Estimated by a model fitted to DFT

Formula  Theory  Remark  Work of separation [J m⁻²]
C2/m TaSb2(20-1) on P3121 Te(10-10)  surrogate r2SCAN+rVV10  this method failed a lab check: work of separation  0.52
R-3m Bi(01-15)/Fd-3m LuIr$_{2}$(111) interface  surrogate r2SCAN+rVV10  -  1.99
Fm-3m ScB$_{12}$(111)/R-3m KNdTe$_{2}$(0001) interface  surrogate r2SCAN+rVV10  this method failed a lab check: work of separation  0.64
I-42d ZnGeAs2(100) on Fm-3m HgF2(100)  surrogate r2SCAN+rVV10  -  2.01
I4/mmm MoSi2(101) on Pm-3m YPt3(110)  surrogate r2SCAN+rVV10  -  4.52
I-42d AgInS$_{2}$(110)/P2$_{1}$3 ZrOS(110) interface  surrogate r2SCAN+rVV10  -  1.16
Nb(110)/WO$_{3}$(010) interface  surrogate r2SCAN+rVV10  this method failed a lab check: a work of adhesion's change between two substrates  2.61
I4$_{1}$/amd GdVO$_{4}$(100)/Ibam Ba$_{2}$ZnAs$_{2}$(010) interface  surrogate r2SCAN+rVV10  -  0.83
Pb(001)/ZrN(001) interface  surrogate r2SCAN+rVV10  this method has passed no lab check, and failed one on pairs that react  1.18
Cu(001)/Al-terminated Nb$_{2}$AlC(0001) interface  surrogate r2SCAN+rVV10  this method has passed no lab check, and failed one on pairs that react  3.66
P4/mbm KAlF$_{4}$(102)/Pbcn BiVO$_{4}$(001) interface  surrogate r2SCAN+rVV10  -  0.46
Zr(0001)/Ti-terminated Ti$_{2}$AlC(0001) interface  surrogate r2SCAN+rVV10  this method has passed no lab check, and failed one on pairs that react  4